Neural-network predictions for materials that may not exist.

[ML-DFT-r2SCAN] Mn2Ga2HgSb6Pd2 (space group No. 49): formation enthalpy = -0.20 eV per atom
[ML-r²SCAN+rVV10 with HSE06 band edges] cubic Sc2O3 (110)/trigonal Pr2O3 (01-11) (remark: 4f levels left out): VBO (Sc2O3 relative to Pr2O3) = -0.43 eV